Surrogate-model predictions

Q: What does surrogate HSE06 give for the O self-interstitial adjacent to the vanadium interstitial in baddeleyite-type HfO₂ (remark: shallow levels aren't counted)?
A: The ε(0/-) − Ev is 3.87 eV.

Task: estimate the estimated HSE06 result for the Cu interstitial next to an interstitial C atom in 4H-SiC.
Answer: pair binding energy (C_i(+1) + Cu_i(+1) → C_i–Cu_i(+2)) 0.15 eV